orthorhombic Rh<sub>3</sub>Cu<sub>2</sub>In (Cmmm) / ML-DFT (r2SCAN) / mean imaginary dielectric constant ε₂ due to interband transitions at wavelengths of 800 to 2500 nm 40.3
rhombohedral InRe<sub>3</sub>Pd<sub>2</sub>Pt<sub>2</sub> (R-3m) / ML-DFT (r2SCAN) / mean imaginary dielectric constant ε₂ due to interband transitions at wavelengths of 800 to 2500 nm 59.5
Y5Zr4Ni (P4/mmm) / ML-DFT (r2SCAN) / mean imaginary dielectric constant ε₂ due to interband transitions at wavelengths of 800 to 2500 nm 41.9
UPtIn4 (P-62m) / ML-DFT (r2SCAN) / mean imaginary dielectric constant ε₂ due to interband transitions at wavelengths of 800 to 2500 nm 47.1
tetragonal MgSc<sub>6</sub>NbRh<sub>10</sub> (P4<sub>2</sub>/m) / ML-DFT (r2SCAN) / mean imaginary dielectric constant ε₂ due to interband transitions at wavelengths of 800 to 2500 nm 44.1
orthorhombic BaCaAcGe<sub>6</sub> (Cmcm) / ML-DFT (r2SCAN) / mean imaginary dielectric constant ε₂ due to interband transitions at wavelengths of 800 to 2500 nm 31.1
monoclinic Ba<sub>3</sub>Zn<sub>2</sub>In<sub>4</sub> (C2/m) / ML-DFT (r2SCAN) / mean imaginary dielectric constant ε₂ due to interband transitions at wavelengths of 800 to 2500 nm 28.2
tetragonal Pa<sub>5</sub>Ag<sub>2</sub>Au (I4/mcm) / ML-DFT (r2SCAN) / mean imaginary dielectric constant ε₂ due to interband transitions at wavelengths of 800 to 2500 nm 72.7
Ba15SrCu7Bi21Pd29 (Pm) / ML-r²SCAN+rVV10 / mean imaginary dielectric constant ε₂ due to interband transitions at wavelengths of 800 to 2500 nm 25.1
rhombohedral Nb<sub>7</sub>Co<sub>14</sub>Pd<sub>12</sub>Pb<sub>3</sub> (R-3) / ML-DFT (r2SCAN) / mean imaginary dielectric constant ε₂ due to interband transitions at wavelengths of 800 to 2500 nm 44.1
TePt6Ge (P4/mmm) / ML-DFT (r2SCAN) / mean imaginary dielectric constant ε₂ due to interband transitions at wavelengths of 800 to 2500 nm 26.8
ZrIr2Ag (P4/mmm) / ML-DFT (r2SCAN) / mean imaginary dielectric constant ε₂ due to interband transitions at wavelengths of 800 to 2500 nm 25.3
rhombohedral Be<sub>2</sub>Ti<sub>3</sub>N<sub>4</sub> (R-3m) / ML-DFT (r2SCAN) / mean imaginary dielectric constant ε₂ due to interband transitions at wavelengths of 800 to 2500 nm 27.7
Zr3Mg4Ag4 (Immm) / ML-DFT (r2SCAN) / mean imaginary dielectric constant ε₂ due to interband transitions at wavelengths of 800 to 2500 nm 43.5
orthorhombic Ta<sub>6</sub>Mo<sub>5</sub>Cr (Immm) / ML-DFT (r2SCAN) / mean imaginary dielectric constant ε₂ due to interband transitions at wavelengths of 800 to 2500 nm 52.9
LuZrCu2Sn2 (I4/mmm) / ML-DFT (r2SCAN) / mean imaginary dielectric constant ε₂ due to interband transitions at wavelengths of 800 to 2500 nm 21.1